Rough figures, taken from calculations and perturbed at random

## diamond cubic Si [Fd-3m], As on Si's site next to interstitial Cl
approximate DFT-HSE06 results
binding energy (As_Si^• + Cl_i^• ⇌ (As_Si-Cl_i)^••, positive means attraction): -0.53 eV

## monoclinic zirconia, niobium-vacancy pair (NbZr–VO)
approximate DFT-HSE06 results
binding energy (neutral pair from neutral constituents, positive means attraction): 0.75 eV

## m-hafnium oxide, aluminum-tin pair (AlHf–SnHf)
approximate DFT-HSE06 results
binding energy (Al_Hf^× + Sn_Hf^× ⇌ (Al_Hf-Sn_Hf)^×, positive means attraction): 0.22 eV

## gallium nitride, boron-carbon pair (BGa–CGa)
approximate DFT-HSE06 results
binding energy (E_F at the CBM, positive means attraction): 0.87 eV